Rough figures, taken from calculations and perturbed at random

Q: What does approximate HSE06 give for a Si–Sr defect pair (Si_La–Sr_La) in A-La2O3?
A: The Eb (positive if bound) for neutral defects is 5.44 eV.

Q: What does approximate HSE06 give for a S–Ti defect pair (S_O–Ti_Hf) in monoclinic HfO2 (P21/c) (remark: S_O–Ti_Hf(+6) may not be converged; the host may rearrange around S_O–Ti_Hf(+6); the host may rearrange around S_O(+6); S_O(+6) may not be converged)?
A: The Eb (positive if bound) for (S_O–Ti_Hf)^{+6} from S_O^{+6} + Ti_Hf^{0} is 0.74 eV.

Q: What does approximate HSE06 give for a B–N defect pair (B_C–N_C) in 3C-SiC (F-43m)?
A: The Eb (positive if bound) for Fermi level at the conduction band minimum is 0.55 eV.

Q: What does approximate r²SCAN give for Au migration by the interstitial mechanism in BeO (P63mc) (wurtzite, charge +1)?
A: The energy barrier for migration within the (0 0 1) plane is 1.09 eV.

Q: What does approximate HSE06 give for a F–vacancy defect pair (F_O–Va_O) in corundum (Al2O3)?
A: The (0/-1) acceptor level below the conduction band is 1.17 eV.

Q: What does approximate r²SCAN give for Fe hopping between interstitial positions in rhombohedral YOF (R-3m) (q = +1, unpaired electrons: 3)?
A: The energy barrier for migration within the (0 0 1) plane is 2.17 eV.

Task: estimate the approximate r²SCAN result for diffusion of Ti-site Cr via Ti vacancies in rock salt TiN (Fm-3m) (remark: The lowest form has the vacancy as far from the guest as the definition allows, so they may repel, and be kept together only by the definition).
Answer: migration energy (Em) for three-dimensional transport 3.58 eV

Q: What does approximate HSE06 give for a Be–Li defect pair (Be_Ga–Li_i) in monoclinic Ga2O3?
A: The Eb (positive if bound) for (Be_Ga–Li_i)^{0} from Be_Ga^{-1} + Li_i^{+1} is 1 eV.

Task: estimate the approximate HSE06 result for interstitial H next to interstitial H in α-quartz SiO2 (P3221) (remark: H_i–H_i(+2) is lower with its parts further apart).
Answer: (+2/0) transition level below the conduction band 5.15 eV

Q: What does approximate HSE06 give for a Be–vacancy defect pair (Be_Ga–Va_N) in α-GaN?
A: The Eb (positive if bound) for (Be_Ga–Va_N)^{+2} from Be_Ga^{-1} + Va_N^{+3} is 2.69 eV.

Q: What does approximate HSE06 give for B on Si's site next to interstitial H in Si2N2O (Cmc21)?
A: The Eb (positive if bound) for (B_Si–H_i)^{+1} from B_Si^{0} + H_i^{+1} is 0.74 eV.

Task: estimate the approximate HSE06 result for a Cl–Na defect pair (Cl_Te–Na_Cd) in sphalerite-type CdTe.
Answer: Eb (positive if bound) for (Cl_Te–Na_Cd)^{0} from Cl_Te^{+1} + Na_Cd^{-1} 0.94 eV

Task: estimate the approximate HSE06 result for an O–O defect pair (O_S–O_S) in molybdenite (MoS2) (P63/mmc).
Answer: Eb (positive if bound) for neutral defects -0.12 eV

Q: What does approximate HSE06 give for an In–N defect pair (In_Si–N_Si) in diamond cubic Si?
A: The Eb (positive if bound) for Fermi level at the conduction band minimum is 0.53 eV.

Q: What does approximate HSE06 give for Zn on Y's site in cubic Y2O3 (Ia-3) (remark: some electrons of Zn_Y(-3) may be the host's own)?
A: The (-1/-3) transition level above the valence band is 5.27 eV.

Task: estimate the approximate HSE06 result for a F–Sr defect pair (F_O–Sr_Hf) in HfZrO4 (Pc) (an ordered alloy).
Answer: (-1/-3) transition level below the conduction band 0.36 eV